Neural-network predictions for real and hypothetical materials

crystal & symmetry & system & functional & remark & result \\
\hline
Au2Li7 & P-31m & - & ML-r2SCAN & - & calculated density 4.77 g/cm^3 \\
AuInPt & Pmc2_1 & - & ML-r2SCAN & - & best-axis ρλ 11.2 ×10⁻¹⁶ Ω m² \\
NaBiCl4 & C2/c & - & ML-r2SCAN+rVV10 shifted to the HSE06 gap & - & photovoltaic efficiency limit of a 0.5 μm film from direct optical transitions 0.0 % \\
CdFe4O7 & C2/c & - & ML-r2SCAN with spin–orbit coupling & - & conduction band spin-splitting energy 0.0 meV \\
O4SSr2W & P2_1/c & sulfur-site phosphorus & ML-r2SCAN+rVV10, against HSE06's band edges & - & depth of the defect's deepest level from the nearer band edge 1.55 eV \\
Nb7Rh2Pt2 & Imm2 & - & ML-r2SCAN & - & electronic density of states N(EF) with SO coupling 0.81 per eV per atom \\
P6_3mc CdSe(10-10) on a P6/mmm TiB2(0001) substrate, coincidence cell 3 & - & - & ML-r2SCAN+rVV10 & - & minimum distance across the interface d_min 2.49 angstrom \\
Rb2MnP2S6 & P21/c & - & ML-r2SCAN+rVV10 & - & vibrational Helmholtz free energy at 50 K 40.8 meV per atom \\
AlBa3F9 & Pnma & - & ML-r2SCAN & - & average phonon frequency ⟨ω⟩ 245 cm^-1 \\
NbPdSi & Pnma & - & ML-r2SCAN & probably metallic, and in good metals electrons carry most of the heat & minimum phonon thermal conductivity 1.16 W/(m·K) \\
NpPbS3Tl & Cmcm & - & ML-r2SCAN+rVV10 & - & electron m* (∥ c) 1.42 mₑ \\
Ca2Co12Fe4P11Sr2 & C2 & - & ML-r2SCAN & - & vibrational Helmholtz free energy at 50 K 45.6 meV per atom \\
Si2Sn3As10Au10 & Cmcm & - & ML-r2SCAN & - & absorptive part ε2 of the complex permittivity for 633 nm light 21.0 \\
MgZnTiO4 & Pnma & - & ML-r2SCAN, of the electrons alone, at long wavelengths & - & birefringence δ 0.107 \\
Au5Sc6Sn & Immm & - & ML-r2SCAN & - & worst-axis ρ0λ 17.7 ×10⁻¹⁶ Ω m² \\
Cd3SeTe2 & Fdd2 & - & ML-r2SCAN+rVV10 and r2SCAN & - & maximum piezoelectric energy-harvesting figure of merit (FOM) 0.23 GPa \\
Ga2Ir2Y & I4/mmm & - & ML-r2SCAN & - & ε2 at 1.5 eV excluding the intraband (Drude) term 16.6 \\
Zr2TaNi & P4/mmm & - & ML-r2SCAN & - & density of states at the Fermi level 0.81 per eV per atom \\
ordered Mg1.5Zn0.5Al & P4/mmm & - & ML-r2SCAN & - & resistivity–mean free path product (ρλ) 7.9 ×10⁻¹⁶ Ω m² \\
CsPuH2Br8 & P-1 & - & ML-r2SCAN+rVV10 & - & gap to the next-higher conduction band 0.15 eV \\
IrSiZr4 & P4/mcc & - & ML-r2SCAN & - & worst-axis ρ0λ 21.5 ×10⁻¹⁶ Ω m² \\
Ba2Pd4Zn3Ga & P-4m2 & - & ML-r2SCAN & - & unscreened Drude plasma energy 4.03 eV \\
AuCa4Sb3 & P2_1/c & - & ML-r2SCAN & - & band gap Eg neglecting spin-orbit coupling (r2SCAN) 0.48 eV \\
Fm-3m Al(110) on a P6/mmm LaCu2(0001) substrate & - & - & ML-r2SCAN+rVV10 & - & contact potential difference V_CPD -0.17 eV \\